These calculated values have been blurred a little, so none is exact

approximate HSE06 run on AlN, Li(Al)–Y(Al) pair finished: binding energy (positive if they attract) (Li_Al(-1) + Y_Al(0) → Li_Al–Y_Al(-1)) = 0.01 eV
approximate HSE06 run on h-BN in P6₃/mmc, hexagonal, N(B)–Hᵢ pair (remark: some electrons of N_B–H_i(-3) may be the host's own; N_B–H_i(-3) may not be converged; the host may rearrange around N_B(-1)) finished: binding energy (positive if they attract) (N_B(-1) + H_i(-1) + e⁻ → N_B–H_i(-3)) = 2.28 eV
approximate HSE06 run on β-Ga₂O₃, Al(Ga)–Sn(Ga) pair finished: binding energy (positive if they attract) (Fermi level at mid-gap) = 0.24 eV
approximate HSE06 run on Si, P(Si)–Hᵢ pair finished: binding energy (positive if they attract) (P_Si(+1) + H_i(-1) → P_Si–H_i(0)) = 1.23 eV
approximate HSE06 run on hexagonal La2O3 in P-3m1, interstitial H next to interstitial O finished: binding energy (positive if they attract) (H_i(+1) + O_i(+1) → H_i–O_i(+2)) = -0.25 eV
approximate HSE06 run on HfZrO₄ in Pc, monoclinic, Al(Zr)–Sc(Hf) pair, an ordered alloy (remark: Al_Zr–Sc_Hf(+2) can rearrange into a lower defect; the host may rearrange around Al_Zr–Sc_Hf(+2); Al_Zr–Sc_Hf can rearrange into a lower defect; the host may rearrange around Al_Zr(+1); the host may rearrange around Sc_Hf(+1)) finished: binding energy (positive if they attract) (Al_Zr(+1) + Sc_Hf(+1) → Al_Zr–Sc_Hf(+2)) = 0.95 eV
approximate HSE06 run on zircon-type ZrSiO₄, F(O)–V(Zr) pair finished: binding energy (positive if they attract) (F_O(+1) + v_Zr(-2) → F_O–v_Zr(-1)) = 2 eV
approximate HSE06 run on zinc-blende CdTe in F-43m, In on Cd's site next to a vacancy of Te finished: binding energy (positive if they attract) (In_Cd(+1) + v_Te(+2) → In_Cd–v_Te(+3)) = -1.1 eV